| formula | theory | remark | low-frequency dielectric constant |
|---|---|---|---|
| amorphous Si60Ca38Al2 oxynitride with 31% N | ML-r2SCAN meta-GGA | a learned potential made the glass | 9.5 |
| glassy Al2O3–Ta2O5 (85 mol% Al2O3, 15 mol% Ta2O5) | ML-r2SCAN meta-GGA | a learned potential made the glass | 10.1 |
| glassy SiO2–BaO–CaO (86 mol% SiO2, 8 mol% BaO, 6 mol% CaO) | ML-r2SCAN meta-GGA | a learned potential made the glass | 5.32 |
| amorphous Ta77Cu23 oxynitride with 37% N | ML-r2SCAN meta-GGA | a learned potential made the glass | 23.4 |
| glassy SnO2-HfO2 (molar ratio 52:48) | ML-r2SCAN meta-GGA | a learned potential made the glass | 16.3 |
| glassy Ta0.91Sr0.09O1.44N0.62 | ML-r2SCAN meta-GGA | a learned potential made the glass | 22.5 |
| glassy TiO2–SiO2–K2O (54.3 mol% TiO2, 37 mol% SiO2, 8.7 mol% K2O) | ML-r2SCAN meta-GGA | a learned potential made the glass | 11.4 |
| amorphous Ge32S24Te8Se36 | ML-r2SCAN meta-GGA | a learned potential made the glass | 8.7 |
| amorphous B49In34Hf17 oxide | ML-r2SCAN meta-GGA | a learned potential made the glass | 10.7 |
| glassy In2O3-Ga2O3-SnO2 (molar ratio 65.2:13.4:21.4) | ML-r2SCAN meta-GGA | a learned potential made the glass | 15.5 |
| glassy HfO2–SiO2–La2O3–Nb2O5 (50.3 mol% HfO2, 35.4 mol% SiO2, 8.6 mol% La2O3, 5.7 mol% Nb2O5) | ML-r2SCAN meta-GGA | a learned potential made the glass | 14.1 |
| glassy Y2O3–Nb2O5 (61 mol% Y2O3, 39 mol% Nb2O5) | ML-r2SCAN meta-GGA | a learned potential made the glass | 21.2 |
| glassy Si0.74B0.15Ga0.11O0.37N | ML-r2SCAN meta-GGA | a learned potential made the glass | 7.6 |
| glassy Co32Si60C8 (at.%, 2.334 g/cm3) | ML-r2SCAN meta-GGA | a learned potential made the glass | 18.0 |
| amorphous Ti51B49 oxide | ML-r2SCAN meta-GGA | a learned potential made the glass | 13.1 |
| amorphous Hf69V16Bi15 oxide | ML-r2SCAN meta-GGA | a learned potential made the glass | 20.2 |
| glassy Ta2O5–In2O3–Al2O3–SiO2 (33.6 mol% Ta2O5, 29.2 mol% In2O3, 14.2 mol% Al2O3, 23 mol% SiO2) | ML-r2SCAN meta-GGA | a learned potential made the glass | 13.6 |
| glassy Ge10As15Te10Se65 (at.%) | ML-r2SCAN meta-GGA | a learned potential made the glass | 10.9 |
| glassy Ga83Y6Se11 (at.%) | ML-r2SCAN meta-GGA | a learned potential made the glass | 19.0 |
| glassy Ta2O5–Al2O3–ZrO2 (53.4 mol% Ta2O5, 19 mol% Al2O3, 27.6 mol% ZrO2) | ML-r2SCAN meta-GGA | a learned potential made the glass | 16.3 |
| amorphous Ta45Te27Se28 | ML-r2SCAN meta-GGA | a learned potential made the glass | 18.6 |
| glassy Si37Te54Se9 (at.%) | ML-r2SCAN meta-GGA | a learned potential made the glass | 9.6 |
| amorphous Zn51Ga20Si19Ge10 oxide | ML-r2SCAN meta-GGA | a learned potential made the glass | 9.9 |
| amorphous Ni95Sr5 oxynitride with 20% N | ML-r2SCAN meta-GGA | a learned potential made the glass | 13.6 |
| glassy Ge20Sb41Se15S24 (at.%) | ML-r2SCAN meta-GGA | a learned potential made the glass | 24.9 |
| glassy Al0.86B0.14O1.02N0.32 | ML-r2SCAN meta-GGA | a learned potential made the glass | 8.3 |
| glassy In2O3–HfO2–ZnO–SiO2 (20.5 mol% In2O3, 28.9 mol% HfO2, 27.7 mol% ZnO, 22.9 mol% SiO2) | ML-r2SCAN meta-GGA | a learned potential made the glass | 13.7 |
| glassy Al0.58Y0.3Hf0.12O0.67N0.59 | ML-r2SCAN meta-GGA | a learned potential made the glass | 14.8 |
| amorphous Au47Mg27Hf26 oxide | ML-r2SCAN meta-GGA | a learned potential made the glass | 15.8 |
| glassy Ge6Te39Se50S5 (at.%) | ML-r2SCAN meta-GGA | a learned potential made the glass | 19.3 |
| glassy In55Si11Se34 (at.%) | ML-r2SCAN meta-GGA | a learned potential made the glass | 25.8 |
| amorphous Al91Hf9 oxynitride with 13% N | ML-r2SCAN meta-GGA | a learned potential made the glass | 9.8 |